Estimates from a network trained on simulations for possibly hypothetical materials:

When the Zn0.25Mg0.75Se/In0.375Al0.625Sb heterojunction (substrate: Al0.8125Ga0.1875P(001)) is calculated with ML-HSE06+SOC (remark: this method failed a lab check), the barrier height for electrons going from Zn0.25Mg0.75Se to In0.375Al0.625Sb is -0.28 eV.
When the Al0.6875Ga0.3125As0.25P0.625Sb0.125/In0.25Ga0.75As0.3125P0.6875 heterojunction (substrate: In0.125Ga0.875As(001)) is calculated with ML-HSE06+SOC (remark: this method failed a lab check), the barrier height for electrons going from Al0.6875Ga0.3125As0.25P0.625Sb0.125 to In0.25Ga0.75As0.3125P0.6875 is 0.09 eV.
When the Ru3Ti–a-HfSiO4 interface is calculated with ML-DFT-r2SCAN (remark: a learned potential made the glass), the unrelaxed work of adhesion is 1.69 J/m^2.
When the AlSb/In0.875Ga0.125As heterojunction (substrate: InP(001)) is calculated with ML-HSE06+SOC (remark: this method failed a lab check), the barrier height for electrons going from AlSb to In0.875Ga0.125As is -1.03 eV.
When HfMg2Zn2N4 (Cmcm) is calculated with ML-r2SCAN+rVV10, the ΔHf is -0.88 eV/atom.
When a (011)-oriented surface of Ba2Pd2Ni (Immm) is calculated with ML-DFT-r2SCAN, the surface energy is 0.55 J/m^2.
We ran ML-DFT-r2SCAN on the crystalline Au3AlC4–a-Al2O3 interface (remark: a learned potential made the glass; this method failed a lab check) and found that its effective work function is 4.31 eV.
When the In0.25Al0.75P/GaAs0.6875P0.3125 heterojunction (substrate: GaAs(110)) is calculated with ML-HSE06+SOC (remark: this method failed a lab check), the barrier height for holes going from In0.25Al0.75P to GaAs0.6875P0.3125 is -0.74 eV.